Estimates for ideal, clean interfaces

ML-r²SCAN+rVV10 predicts that LaRh(001) deposited on LaCu2(0001) has a work of separation of 2.54 J/m². ML-r²SCAN+rVV10 gives ScPt(110) deposited on Pa(101) a work of separation of 3.22 J/m².